These calculated values have been blurred a little, so none is exact

approximate HSE06 gives Al on Zr's site next to Ta on Zr's site in monoclinic ZrO2 [P21/c] a binding energy (positive if they attract) (between neutral defects) of 3.64 eV. approximate HSE06 gives a defect pair of a substitutional Ge impurity at the La site and a substitutional F impurity at the O site (GeLa–FO) in A-lanthana a binding energy (positive if they attract) (Fermi level at mid-gap) of 0.59 eV. approximate HSE06 gives F on O's site next to interstitial H in Si2N2O [Cmc21] (remark: the host may rearrange around F_O–H_i(0)) a binding energy (positive if they attract) (Fermi level at mid-gap) of 2.1 eV. approximate HSE06 predicts that a defect pair of a substitutional B impurity at the Si site and a substitutional Al impurity at the Si site (BSi–AlSi) in β-silicon nitride [P63/m] has a binding energy (positive if they attract) (Al_Si(0) + B_Si(0) → Al_Si–B_Si(0)) of 1.26 eV.